Output of a DFT surrogate for real and hypothetical materials (not simulated directly).

Calculations on a Mo (100)/CrSBr (001) stack with ML-r2SCAN+rVV10 (remark: this method failed a lab check) yield a work of separation of 1.32 J/m².

Calculations on a-Sb<sub>35</sub>S<sub>7</sub>Si<sub>7</sub>Se<sub>51</sub> with ML-r2SCAN+rVV10 (remark: a learned potential made the glass) yield a formation energy of -0.21 eV/atom.

Calculations on the CdSe (0001)–TaS<sub>2</sub> interface with ML-r2SCAN meta-GGA yield an interface energy of 0.37 J/m².

With ML-r2SCAN meta-GGA, we obtain for Zn<sub>6</sub>PtNi<sub>2</sub> in Fm-3m an estimated band gap of 0.00 eV.